Approximate values from a learned model for possibly hypothetical materials (not first-principles results).

ML-DFT-r2SCAN run on monoclinic U2Eu3O10 (space group C2/m) finished: Im ε_inter at ħω = 1.5 eV = 0.518
ML-DFT-r2SCAN run on VPd3 (space group Pm-3m) finished: Im ε_inter at ħω = 1.5 eV = 36.3
ML-DFT-r2SCAN run on orthorhombic Mg3ScLa (space group Cmcm) finished: Im ε_inter at ħω = 1.5 eV = 27.4
ML-DFT-r2SCAN run on orthorhombic Ru5Pd2AlSc8Zr4 (space group Pmm2) finished: Im ε_inter at ħω = 1.5 eV = 25.3
ML-DFT-r2SCAN run on tetragonal In8AuMg2 (space group P4/mmm) finished: Im ε_inter at ħω = 1.5 eV = 36.2
ML-DFT-r2SCAN run on Pd4In3Al (space group P4/mmm) finished: Im ε_inter at ħω = 1.5 eV = 3.14
ML-DFT-r2SCAN run on orthorhombic AlSi6 (space group Cmmm) finished: Im ε_inter at ħω = 1.5 eV = 4.02
ML-DFT-r2SCAN run on orthorhombic Ir2NiCa2 (space group Immm) finished: Im ε_inter at ħω = 1.5 eV = 13.6
ML-DFT-r2SCAN run on Ba2In6Sn3 (space group P-62m) finished: Im ε_inter at ħω = 1.5 eV = 33.1
ML-DFT-r2SCAN run on tetragonal NiHoSb2 (space group P4/nmm) finished: Im ε_inter at ħω = 1.5 eV = 13.8
ML-DFT-r2SCAN run on tetragonal AuLiTi (space group P4/nmm) finished: Im ε_inter at ħω = 1.5 eV = 29.0
ML-DFT-r2SCAN run on V10Co6B (space group P-31m) finished: Im ε_inter at ħω = 1.5 eV = 44.9
ML-r2SCAN+rVV10 run on Sc2AgGe2Te5Au2 (space group Cmc21) finished: Im ε_inter at ħω = 1.5 eV = 12.8
ML-r2SCAN+U run on CrIrO4 (space group Cmmm) finished: Im ε_inter at ħω = 1.5 eV = 5.20
ML-DFT-r2SCAN run on tetragonal AlTiV2 (space group P4/mmm) finished: Im ε_inter at ħω = 1.5 eV = 26.6
ML-DFT-r2SCAN run on CaY4Pd5 (space group P4/mmm) finished: Im ε_inter at ħω = 1.5 eV = 14.2
ML-DFT-r2SCAN run on PtVS2 (space group R-3m) finished: Im ε_inter at ħω = 1.5 eV = 19.7
ML-DFT-r2SCAN run on cubic Cr4TaZr (space group F-43m) finished: Im ε_inter at ħω = 1.5 eV = 45.0
ML-DFT-r2SCAN run on orthorhombic CuRh3La2Si4 (space group Pmn21) finished: Im ε_inter at ħω = 1.5 eV = 17.2
ML-DFT-r2SCAN run on cubic Pr3BGa (space group Pm-3m) finished: Im ε_inter at ħω = 1.5 eV = 21.1
ML-DFT-r2SCAN run on hexagonal AlNbMnC (space group P-6m2) finished: Im ε_inter at ħω = 1.5 eV = 23.7
ML-DFT-r2SCAN run on Mg16In3Sn3Bi4 (space group R-3m) finished: Im ε_inter at ħω = 1.5 eV = 29.8
ML-DFT-r2SCAN run on MnGeAs2 (space group P-3m1) finished: Im ε_inter at ħω = 1.5 eV = 17.9
ML-DFT-r2SCAN run on Yb2Ti3C7O3 (space group R3m) finished: Im ε_inter at ħω = 1.5 eV = 7.0